Estimated by a model fitted to DFT

With ML-estimated r2SCAN+rVV10, we obtain for the ZnSiAs₂(110)/MoO₃(100) interface a work of separation of 0.69 J/m².

Calculations on the TaGe₂(101̄0)/fcc Co(110) interface with ML-estimated r2SCAN+rVV10 yield a work of separation of 4.15 J/m².

Calculations on the ZnTe(110)/Cu₂SiSe₃(010) interface with ML-estimated r2SCAN+rVV10 yield a work of separation of 0.22 J/m².

With ML-estimated r2SCAN+rVV10, we obtain for the LuIr₂(110)/TiSe₂(0001) interface a work of separation of 1.73 J/m².

With ML-estimated r2SCAN+rVV10, we obtain for the Ru(101̄0)/LuMg(110) interface a work of separation of 4.27 J/m².

Calculations on the Ga(111)/As₂Se₃(010) interface with ML-estimated r2SCAN+rVV10 (remark: this method failed a lab check: work of separation) yield a work of separation of 0.67 J/m².

Calculations on the IrO₂(100)/cubic C(111) interface with ML-estimated r2SCAN+rVV10 (remark: this method failed a lab check: work of separation) yield a work of separation of 5.05 J/m².

With ML-estimated r2SCAN+rVV10, we obtain for the Cu(111)/YB₁₂(111) interface a work of separation of 4.15 J/m².

With ML-estimated r2SCAN+rVV10, we obtain for the In(101)–Sb₂O₃(100) interface (remark: this method failed a lab check: a work of adhesion's change between two substrates) a work of separation of 0.23 J/m².

Calculations on the Cu(111)/ZnTe(110) interface with ML-estimated r2SCAN+rVV10 (remark: this method failed a lab check: work of separation) yield a work of separation of 1.15 J/m².

Calculations on I4/mcm Ta2Ni(101) on Im-3m V(100) with ML-estimated r2SCAN+rVV10 yield a work of separation of 4.91 J/m².

With ML-estimated r2SCAN+rVV10, we obtain for the NbP(101)/InSe(0001) [P6₃/mmc] interface (remark: this method failed a lab check: work of separation) a work of separation of 0.67 J/m².

With ML-estimated r2SCAN+rVV10, we obtain for the Na(110)–KTaO₃(110) interface (remark: this method failed a lab check: a work of adhesion's change between two substrates) a work of separation of 0.81 J/m².

With ML-estimated r2SCAN+rVV10, we obtain for the Be(101̄0)/AlB2-type YSi₂(101̄0) interface a work of separation of 2.08 J/m².

Calculations on the YCu₅(101̄0)/PbF₂(111) interface with ML-estimated r2SCAN+rVV10 (remark: this method failed a lab check: work of separation) yield a work of separation of 1.38 J/m².

Calculations on the PrCd(110)/ScRh₃(100) interface with ML-estimated r2SCAN+rVV10 yield a work of separation of 3.91 J/m².

Calculations on the MgPdF₆(0001)/rhombohedral Ga₂O₃(0001) interface with ML-estimated r2SCAN+rVV10 yield a work of separation of 1.02 J/m².

Calculations on P6/mmm LaGa2(10-11) on Pm-3m MgAg(111) with ML-estimated r2SCAN+rVV10 yield a work of separation of 1.88 J/m².

Calculations on the MoSi₂(001)/Ca₃SnO(100) interface with ML-estimated r2SCAN+rVV10 (remark: this method failed a lab check: work of separation) yield a work of separation of 1.44 J/m².

With ML-estimated r2SCAN+rVV10, we obtain for the SrTl(111)/TaSb₂(101̄) interface a work of separation of 1.53 J/m².

With ML-estimated r2SCAN+rVV10, we obtain for P63/mmc Ti2GaN(10-10) on P63/mmc Co(0001) a work of separation of 2.54 J/m².

Calculations on the Cu₂CdGeTe₄(001)/BaZrO₃(100) interface with ML-estimated r2SCAN+rVV10 yield a work of separation of 0.84 J/m².

Calculations on the Gd₂BiO₂(001)/Cu(100) interface with ML-estimated r2SCAN+rVV10 yield a work of separation of 2.25 J/m².

Calculations on the PaIr₃(100)/MgAl₂O₄(100) interface with ML-estimated r2SCAN+rVV10 (remark: this method failed a lab check: work of separation) yield a work of separation of 2.94 J/m².